Properties predicted by machine learning (not calculations):

ML-r2SCAN run on Au7Ni4Y3 in C2/m finished: intensity reflection coefficient at 550 nm = 57 %
ML-r2SCAN run on AgGa5Zr in P6mm finished: intensity reflection coefficient at 550 nm = 64 %
ML-r2SCAN run on Ba12Ni4Y9Zr2 in P-62m finished: intensity reflection coefficient at 550 nm = 52 %
ML-r2SCAN run on Sn5SrZn in P3m1 finished: intensity reflection coefficient at 550 nm = 64 %
ML-r2SCAN run on La3Mg2Cu15Sn5Pd10 in Amm2 finished: intensity reflection coefficient at 550 nm = 55 %
ML-r2SCAN run on AlGeMgNbSc2 in P4/mmm finished: intensity reflection coefficient at 550 nm = 51 %
ML-r2SCAN+rVV10 run on BaSr6Bi4 in P42mc finished: intensity reflection coefficient at 550 nm = 35 %
ML-r2SCAN run on CdCuNd4 in F-43m finished: intensity reflection coefficient at 550 nm = 62 %